melt-quenched amorphous SiO2-Li2O-La2O3 (17.9 mol% Li2O and 10.3 mol% La2O3, balance SiO2) / ML-r²SCAN+rVV10 (remark: a learned potential made the glass) / E-modulus 70 GPa
Sn6Rh7Zn4(111) (space group Im-3m, cubic) / ML-RPBE / E_ads(H) from RPBE -0.32 eV
monolayer WSi2N4 on TaC(100) / ML-r²SCAN+rVV10 with HSE06 band edges (remark: this method failed a lab check) / n-type Schottky barrier 0.39 eV
Al8Ag7LiS16 (space group I-4, tetragonal) / ML-r²SCAN+rVV10 (remark: without LO-TO splitting) / highest-frequency Γ mode without LO–TO splitting 473 cm^-1
Cd3BeSe4 (space group I-42m) / ML-r²SCAN, quasi-harmonic to first order / r2SCAN-calculated average linear thermal expansivity at room temperature 6.3 ppm/K
Zn2CuPt (space group P4mm, tetragonal) / ML-r2SCAN meta-GGA / bare plasma frequency ωpl 7.42 eV
WRuY2O8 (space group Cmmm, orthorhombic) / ML-HSE06 hybrid DFT / predicted bandgap energy 2.03 eV
single-layer ZrNCl contacted by Td-WTe2 / ML-r²SCAN+rVV10 with HSE06 band edges (remark: this method failed a lab check) / n-type Schottky barrier 0.21 eV
SnPbSeS (space group P1) / ML-HSE06 hybrid DFT / clamped-ion dielectric permittivity ε(∞) 12.7
AlSb0.1875As0.8125/Al0.5625In0.4375As, strained to InP (001) / ML-HSE06+SOC (remark: this method failed a lab check) / valence band offset ΔEv (positive if lower in In0.4375Al0.5625As) 0.10 eV
brannerite (Ti2UO6) / ML-r²SCAN+U / predicted bandgap energy 1.19 eV
NiH7AgN9 (space group C2/c, monoclinic), Ni–N antisite pair, charge: 0 / ML-r²SCAN+rVV10 / close anti-site pair energy 2.17 eV
PbWO4(001) with a NiAl(110) overlayer / ML-r²SCAN+rVV10 with HSE06 band edges / n-type Schottky barrier 1.25 eV
bilayer of ScSiSe3 / ML-r²SCAN+rVV10 (remark: this method failed a lab check) / ideal work of separation 0.257 J m⁻²
CaGeSiO5 (space group C2/c), Sn on Ge's site / ML-r²SCAN with HSE06 band edges (remark: further charges may be stable) / acceptor ionization energy (0/-1) 5.41 eV
TlAgTe(001) (Pnma) grown on BN(0001) (P63/mmc) / ML-r²SCAN+rVV10 with HSE06 band edges / valence band offset ΔEv (positive if lower in BN) 2.40 eV
RbCaPSe4 (space group P21/m) / ML-r2SCAN meta-GGA / predicted bandgap energy 1.92 eV
RhAs on InGaAs2(001) / ML-r2SCAN meta-GGA / interfacial energy σ 0.82 J m⁻²
Pt7Pd2Y2La (space group Pmm2, orthorhombic), neutral point defect V_Pd, Pd-rich conditions / ML-r2SCAN meta-GGA / energy of formation 0.93 eV
Ti8NbSi15O47P (space group P1) / ML-r2SCAN meta-GGA / compression modulus 95 GPa
NbB on InAs(110) / ML-r²SCAN with HSE06 band edges (remark: this method failed a lab check) / n-type Schottky barrier -0.45 eV
AgBa2O2F (space group R-3m, rhombohedral), temperature: 300 K / ML-r2SCAN meta-GGA / lattice thermal conductivity κl in the absence of isotopic disorder 3.02 W/(m·K)
IrRuZrSc (space group F-43m, cubic) / ML-r2SCAN meta-GGA / shear modulus of elasticity 89 GPa
Mg2ScCr3S8 (space group R-3m) / ML-r2SCAN meta-GGA / hole mass 2.81 mₑ
melt-quenched amorphous Hf0.53Si0.47O0.44N1.04 / ML-r²SCAN+rVV10 (remark: a learned potential made the glass) / formation energy -1.96 eV/atom
SnSc2Se4 (space group Pnma, orthorhombic) / ML-r²SCAN+rVV10 / predicted bandgap energy 1.13 eV
CrGd3C8N8H20F24 (space group P1, triclinic) / ML-r²SCAN+rVV10 / compression modulus 28.5 GPa
PuY2Cs2Te6 (space group C2/m, monoclinic) / ML-r²SCAN+rVV10 / hole mass 1.00 mₑ
SrCaYRuO6 (space group Cc) / ML-r2SCAN meta-GGA / average linear thermal expansivity at room temperature 7.7 ppm/K
NiAl(110) (Pm-3m) on top of Zn2Sn(111) (Fm-3m) / ML-r²SCAN+rVV10 (remark: this method failed a lab check) / work of separation W_sep 1.73 J m⁻²
melt-quenched amorphous S51Ge25Se15Ga9 / ML-r²SCAN+rVV10 (remark: a learned potential made the glass) / gravimetric density 3.22 g/cm^3
C8H8Cl2B4Zn (space group Ccce) / ML-r²SCAN+rVV10 / compression modulus 20.0 GPa